Estimates, from a fitted model

Columns: ML-estimated band gap E_g [eV]; ML-estimated mean atomic volume [Å³]
Cs2SnBr2.73Cl3.27, 3.6 33
Sn3AgK3S8, 2.2 27
Ru0.95As0.05S1.96, 1.4 14.8
W2NaRb3O8, 5.6 18.5
Sn2Zr2YbKSe8, 0.9 27
C15.52Ge0.48H8I2N2O2, 1.6 13.0
KSiO3, 6.4 15.6
C2/m Ba2AlTaO6, 4.6 12.9